Crystal; Space group; Theory; States at the Fermi level [per eV per atom]
Ge2GaSn; No. 123; ML-r2SCAN; 0.39
La2Ni4CuBi3; No. 115; ML-r2SCAN; 0.50
Sr2Mg3ZnGe4; No. 115; ML-r2SCAN; 0.20
BaAuSnTe3; P21/m; ML-r2SCAN+rVV10; 0.41
AgGa14Al; No. 123; ML-r2SCAN; 0.35
CuPd2Te4; No. 12; ML-r2SCAN; 0.51
Au2AgIn; No. 225; ML-r2SCAN; 0.26
Ba6Mn2Zn5Ga5Ni2Pd18; No. 225; ML-r2SCAN; 0.32
MnZn2Fe8BiPt2; No. 12; ML-r2SCAN; 0.57
Lu3InNiRh4; No. 129; ML-r2SCAN; 0.40
Ba2RhNi; No. 160; ML-r2SCAN+rVV10; 0.52
Ba8PtCu2; No. 12; ML-r2SCAN+rVV10; 0.8